Output of a DFT surrogate for possibly hypothetical materials (not first-principles results):

K2LiCdBr5 [Cmc21]; ML-r2SCAN+rVV10 shifted to the HSE06 gap; n∞: 1.79
La2CaO4 [P4/ncc]; ML-r2SCAN shifted to the HSE06 gap; n∞: 1.93
RbKMgF₄ [I4mm]; ML-r2SCAN shifted to the HSE06 gap; n∞: 1.416
FeSrF₄ [C2/m]; ML-r2SCAN+U shifted to the HSE06 gap; n∞: 1.490
Rb₂MgZrAg₂Te₅ [I4̄m2]; ML-r2SCAN+rVV10 shifted to the HSE06 gap; n∞: 2.51
CH₃Cl₃Sn [Pnma]; ML-r2SCAN+rVV10 shifted to the HSE06 gap; n∞: 1.73
Hf2(CN2)N2 [P-3m1]; ML-r2SCAN shifted to the HSE06 gap; n∞: 2.39
CrVF₆ [Fm3̄m]; ML-r2SCAN+U shifted to the HSE06 gap; n∞: 1.518
LiGa₂AlS₆ [C2/c]; ML-r2SCAN shifted to the HSE06 gap; n∞: 2.35
TlRuH₂I₈ [P1̄]; ML-r2SCAN+rVV10 shifted to the HSE06 gap; n∞: 2.97
ordered Rb₀.₅Li₀.₅DyO₂ [P2₁2₁2₁]; ML-r2SCAN+rVV10 shifted to the HSE06 gap; n∞: 1.85
V₃AtBr₇ [Cm]; ML-r2SCAN+U+rVV10 shifted to the HSE06 gap; n∞: 2.51
Rb₂Li₃CuSeS₂ [C2/m]; ML-r2SCAN shifted to the HSE06 gap; n∞: 1.99
AgZnPO₄ [I4̄]; ML-r2SCAN+rVV10 shifted to the HSE06 gap; n∞: 1.68
Pb₇Sb₂F₂₀ [Imm2]; ML-r2SCAN+rVV10 shifted to the HSE06 gap; n∞: 1.80
RbLiTeO₄ [P31c]; ML-r2SCAN shifted to the HSE06 gap; n∞: 1.61
Zn₂₀O₁₉ [Pm]; ML-r2SCAN shifted to the HSE06 gap; n∞: 2.05
Sr₃TeO₆ [P2₁/c]; ML-r2SCAN shifted to the HSE06 gap; n∞: 1.81
K₅HF₄ [R3̄m]; ML-r2SCAN shifted to the HSE06 gap; n∞: 1.442
K₃PbIrSe₆ [P1̄]; ML-r2SCAN shifted to the HSE06 gap; n∞: 3.05
Mn₂H₆ClCdP₇ [P2₁/c]; ML-r2SCAN+rVV10 shifted to the HSE06 gap; n∞: 2.52
Li₂BeI₄ [I4̄2m]; ML-r2SCAN+rVV10 shifted to the HSE06 gap; n∞: 1.86
ordered MgAl₀.₁₂₅In₀.₈₇₅BiTe₄ [I4̄]; ML-r2SCAN shifted to the HSE06 gap with spin–orbit coupling; n∞: 3.30
Cs2Ge2Se5 [P-43m]; ML-r2SCAN+rVV10 shifted to the HSE06 gap; n∞: 2.14